Neural-network predictions for possibly hypothetical materials (not calculations)

[ML-r2SCAN+rVV10] NbCuAl2O4 in P-6m2, hexagonal: shear modulus = 115 GPa
[ML-RPBE] CsHf2S4(1 0 0) in P21/m, monoclinic: CO adsorption energy (RPBE) = -0.32 eV
[ML-r2SCAN+rVV10 with HSE06 band edges] Fm-3m CaSe(100) on P42/mnm SnO2(101), fit 2: valence band discontinuity ΔE_v (positive if higher in CaSe) = 2.23 eV
[ML-r2SCAN+rVV10 with HSE06 band edges] Pb(111) on BaWO4(101) (scheelite structure): electron barrier height = 2.71 eV
[ML-HSE06] NiNb3O8 in P21/c, monoclinic: estimated bandgap energy = 0.74 eV
[ML-r2SCAN] Nb4GeC2As in P-6m2, hexagonal: estimated bandgap energy = 0.00 eV
[an ML model of a learned potential] amorphous Si0.68Ta0.25Y0.07Ox: density = 3.62 g cm⁻³
[ML-HSE06] Na4Li2SnO5 in I4mm, tetragonal: estimated bandgap energy = 3.76 eV
[ML-r2SCAN] IrPtGa2(1 0 2) in P4/mmm, tetragonal: E_vac − E_F = 4.87 eV
[ML-r2SCAN] Mn3Be2Zn22Fe3Pd6(0001) in R-3, rhombohedral: E_vac − E_F = 4.38 eV
[ML-HSE06 + spin-orbit coupling] Zn0.25Mg0.75S0.4375Te0.5625–In0.0625Al0.5625Ga0.375Sb heterointerface (substrate: In0.625Al0.375As(001)) (remark: this method failed a lab check): valence band discontinuity ΔE_v (positive if higher in Zn0.25Mg0.75S0.4375Te0.5625) = -1.51 eV
[ML-r2SCAN] amorphous Si0.47Y0.27Al0.16Ta0.1Ox (remark: a learned potential made the glass): ΔE_f = -3.19 eV/atom
[ML-r2SCAN+rVV10] Rb3SbO4 in P2/c, monoclinic: Tr(κ_L)/3 of the isotopically pure material at 300 K (BTE, r2SCAN functional) = 1.12 W/mK
[ML-r2SCAN+rVV10 with HSE06 band edges] BaTe(100) (Fm-3m)/AlP(110) (F-43m) stack: valence band discontinuity ΔE_v (positive if higher in BaTe) = 0.50 eV
[ML-r2SCAN] Ca3ScAl8 in P-4m2: shear modulus = 46.0 GPa
[ML-HSE06 on a learned potential's paths] ZnTl2O4 in Fd-3m, Zn migration by the vacancy mechanism, charge: 2, path: the easiest: diffusion barrier = 1.35 eV